# Machine-learning estimates for possibly hypothetical materials

| formula | method | remark | formation energy per atom (ΔEf) [eV/atom] |
|---|---|---|---|
| amorphous Mg–Si–Sb–Te–S (11 at.% Mg, 21 at.% Si, 40 at.% Sb, 15 at.% Te and 13 at.% S) | ML-r2SCAN+D3 | a learned potential made the glass | -0.22 |
| amorphous Si0.57Sr0.43Ox | ML-r2SCAN meta-GGA | a learned potential made the glass | -3.12 |
| amorphous Al81Y19 oxide | ML-r2SCAN meta-GGA | a learned potential made the glass | -3.25 |
| amorphous Si0.63Al0.37Ox | ML-r2SCAN meta-GGA | a learned potential made the glass | -2.96 |